Estimated by a model fitted to DFT

At the estimated HSE06 level, O on As's site next to interstitial O in zinc-blende GaAs (F-43m) (remark: shallow levels aren't counted) shows a (−/+) thermodynamic transition level above the valence band edge of 0.95 eV.

According to surrogate HSE06, F on C's site next to interstitial C in 4H-SiC (P63mc) (remark: shallow levels aren't counted) has a (0/+) thermodynamic transition level above the valence band edge of 2.19 eV.